Machine-learning estimates for known or invented materials

Calculations on Ir₃Ni/amorphous HfO₂ with ML-r²SCAN (remark: a learned potential made the glass; this method failed a lab check) yield an effective work function of 4.68 eV.
Calculations on S vacancy in Cd4BeS5 in R3m (in the growth that favours it most) with ML-r²SCAN with HSE06 band edges (remark: further charges may be stable) yield a formation energy with Fermi level in mid gap of 0.74 eV.
With ML-r²SCAN+rVV10, we obtain for Fm-3m NdSe(100) on Fm-3m Ag(111) (remark: this method failed a lab check) a work of separation of 1.35 J/m².
With ML-r²SCAN, we obtain for LaGdF₆ in No. 150 (remark: without LO-TO splitting) a highest zone-center phonon frequency of 466 cm-1.
Calculations on O migration by the interstitial mechanism in Hg3AcO in Pm-3m (path: the easiest) with ML-r²SCAN+rVV10 on a learned potential's paths yield a migration barrier of 0.64 eV.
With ML-r²SCAN, we obtain for the (1 1 0) Sc₆GaAl₂ surface in No. 71 a surface energy of 1.36 J/m2.
With ML-r²SCAN+rVV10 with HSE06 band edges, we obtain for rhombohedral As (0001) deposited on rhombohedral LaAlO₃ (10-14) (remark: this method failed a lab check) an electron barrier of 1.82 eV.
With ML-r²SCAN, we obtain for the (1 0 -1) Zr₂Al₅Sn surface in No. 10 a work function of 4.07 eV.